Formula; Space group; Theory; Result
NaCaYO3; P-1; ML-r2SCAN meta-GGA; predicted electronic band gap 4.65 eV
Hf3Cu3Te2F26; Fm-3m; ML-r2SCAN meta-GGA; hole effective mass 1.68 m₀